A fitted model's guesses for known or invented materials (not first-principles results)

formula, symmetry, functional, remark, result
intermetallic NiSn(11-22) surface, "P63/mmc, #194", ML-r²SCAN, -, r2SCAN-calculated fluorine adsorption energy ΔE_F -0.68 eV
copper molybdenum selenide CuMoSe4, "P-1, #2", ML-r²SCAN, without LO-TO splitting, highest Γ-point phonon frequency 317 cm^-1
YAg8Te6, R-3, ML-r2SCAN+rVV10, -, heat of formation -0.29 eV atom⁻¹
intermetallic Hf3ZrSc8Ag24, "P422, #89", ML-r²SCAN, -, bulk modulus K 104 GPa
bilayer MgSeO3(H2O), -, ML-r2SCAN+rVV10, this method failed a lab check, interfacial work of separation 0.292 J/m2
CsTlCr2O8, P-6, ML-r²SCAN, -, me* 4.5 m_e
C15H17NO, "P21, #4", ML-r²SCAN, -, high-frequency dielectric constant 2.77
GeTeS, "C2/m, #12", ML-r2SCAN+rVV10, -, bare plasma frequency ωpl 2.44 eV